Surrogate-model predictions

## hexagonal BaAg5(0001) on cubic SrZrO3(100)
ML-r²SCAN+rVV10 results
remark: this method failed a lab check: work of separation
work per unit area to separate the interface into two free surfaces: 1 J/m^2

## P-4m2 CdZnTe2(001) [zincblende (100)] on F-43m GaSb(110)
ML-r²SCAN+rVV10 results
work per unit area to separate the interface into two free surfaces: 0.3 J/m^2